Rough figures, taken from calculations and perturbed at random.

The table lists the approximate r2SCAN (VASP, relaxed) segregation energy relative to the bulk for Ga_Si at the a-Ti0.62(Si,Ge)0.38/Si0.5Ge0.5 contact (sample 1, plane 4, site 1, neighbours: 2 Ge, 2 Si) as 0.07 eV.
For wide model 6 of the a-Ti0.50Si0.50/Si interface with Sb_Si in plane 4 (site 6, 4 Si in the first shell), the approximate r2SCAN (VASP, unrelaxed) segregation energy relative to the bulk is -0.4 eV.
In the approximate HSE06+SOC description of B for Si in the film (site 4, with 3 Ti, 2 Ge and 2 Si as neighbours) at a contact of amorphous Ti0.50(Si,Ge)0.50 on Si0.5Ge0.5, sample 4, the segregation energy relative to the bulk is about -0.7 eV.
The value we adopt for the approximate HSE06+SOC segregation energy relative to the bulk of Sb substituting for Ge in plane 2 at the interface of amorphous Ti0.33(Si,Ge)0.67 on Si0.5Ge0.5 (site 4, with 1 Ti, 3 Ge and 1 Si neighbors, sample 4) is about -0.14 eV.
Result for Sb for Si in plane 3 (site 1, with 4 Si as neighbours) at a contact of amorphous Mo0.33Si0.67 on Si, sample 2, approximate HSE06+SOC level, segregation energy relative to the bulk: -0.9 eV.
The approximate HSE06+SOC segregation energy relative to the bulk for the Al-on-Si defect in atomic layer 2 (site 2, next to 4 Si atoms) of the Si/amorphous Ti0.33Si0.67 junction, sample 4 is about -0.82 eV.
Turning to Ga for Si in plane 2 (site 1, with 2 Ge and 2 Si as neighbours) at a contact of amorphous Ti0.33(Si,Ge)0.67 on Si0.5Ge0.5, sample 2, the approximate r2SCAN (VASP, relaxed, force limit: 0.01) segregation energy relative to the bulk amounts to 0.02 eV.
For reference, the approximate r2SCAN (VASP, unrelaxed) segregation energy relative to the bulk for the S-for-Si substitution in layer 1 of wide a-Ti0.50Si0.50/Si interface sample 4 (site 7, NN: 4 Ti + 3 Si) is -1.17 eV.
The approximate HSE06+SOC value of the segregation energy relative to the bulk for B_Si at the a-Ti0.50(Si,Ge)0.50/Si0.5Ge0.5 contact (sample 4, plane 2, site 1, neighbours: 3 Ge, 1 Si) is -0.6 eV.
